Surrogate-model predictions for possibly hypothetical materials (not first-principles results)

When Co6HfZr5 (space group Immm) is calculated with ML-r2SCAN, the Drude plasma energy ħΩ_p is 4.0 eV.
When interstitial hydrogen in O6SSr3 (space group Cmc2_1) is calculated with an ML model of the study of a defect (r2SCAN, against HSE06's band edges) (remark: further charges may be stable), the E_f(defect) at EF = (EV + EC)/2 for the most favorable chemical potentials is 0.6 eV.
We ran ML-r2SCAN+rVV10 on Ti2GaN(0001) deposited on InGaP2(100) [zincblende (110)] (remark: this method failed a lab check) and found that its work of separation is 3.3 J/m^2.
We ran ML-r2SCAN+rVV10 on BiInS2Te (space group P2_1/m) (at 300 K) and found that its isotope-pure lattice thermal conductivity (LTC) is 1.0 W/(m·K).
We ran ML-r2SCAN+rVV10 on potassium chloride (100) deposited on tin selenide (010) [Cmcm], lattice match 2 (remark: this method failed a lab check) and found that its work of separation is 0.2 J/m^2.
We ran ML-r2SCAN on the (110) surface of ThAgAsO (space group I4/mmm) and found that its vacuum work function is 3.5 eV.
We ran ML-r2SCAN on Al11Sc9Zr4 (space group Cmmm) and found that its Drude plasma energy ħΩ_p is 2.3 eV.
We ran ML-HSE06 on BeF3Fr (space group Pnma) and found that its estimated band gap Eg is 8.6 eV.
When O7Pt2Sr3 (100) (space group Cmc2_1) is calculated with ML-r2SCAN, the E_vac − E_VBM is 2.9 eV.
We ran an ML model of the study of adsorption in HSE06 (starting from r2SCAN's structures) on Co2Si (0001) (space group P-3m1) and found that its H adsorption energy (HSE06) is -0.4 eV.
When F8K3Ta (space group P6_3mc) is calculated with ML-HSE06, the estimated band gap Eg is 6.1 eV.
When a RbErS2(0001)/SrCuAs(10-10) junction is calculated with ML-r2SCAN+rVV10 with HSE06 band edges (remark: 4f levels left out), the VBM of RbErS2 relative to SrCuAs is -0.2 eV.
We ran ML-r2SCAN on amorphous Si50B46Ir4 oxide (remark: a learned potential made the glass) and found that its εs is 3.7.
When Fm-3m Pt(110) on Amm2 BaTiO3(010) is calculated with ML-r2SCAN+rVV10 with HSE06 band edges (remark: this method failed a lab check), the n-SBH is 0.8 eV.
We ran ML-HSE06 on AsCdPSr2 (130) (space group Cmc2_1) (from the bulk band edges) and found that its E_vac − E_VBM is 3.4 eV.
When C48Cr47Si (11-20) (space group P-62m) is calculated with ML-r2SCAN+rVV10, the surface energy σ is 3.5 J/m^2.
We ran ML-r2SCAN on As2BeP2SiSr3 (space group Cc) and found that its electron effective mass m* is 0.5 m_0.
When Ca5N10Si2Ti3 (space group P3m1) is calculated with ML-r2SCAN, the optical permittivity ε_opt is 7.5.
When a neutral vacancy on the oxygen sublattice in Cs2O3Pb2 (space group I2_13) (O-rich) is calculated with ML-r2SCAN+rVV10, the formation energy E_f is 3.7 eV.
When CsIn3Os6Sb4Ti2 (space group Fm-3m) is calculated with ML-r2SCAN, the shear modulus of elasticity is 49 GPa.
We ran ML-GW (G0W0 from r2SCAN) on AgAlAs2Ga2Te2 (space group P-1) and found that its estimated band gap Eg is 1.2 eV.
When Lu2GdN3 (space group P1) is calculated with ML-HSE06, the estimated band gap Eg is 1.0 eV.
We ran ML-HSE06+SOC on magnesium sulfide/AlAs1−xPx (x = 0.625), coherently strained to (110)-oriented Ge (remark: this method failed a lab check) and found that its VBM of MgS relative to AlAs0.375P0.625 is -2.1 eV.
When the tungsten disilicide (110)–ML bismuth oxychloride interface is calculated with ML-r2SCAN+rVV10 with HSE06 band edges (remark: this method failed a lab check), the n-SBH is -0.4 eV.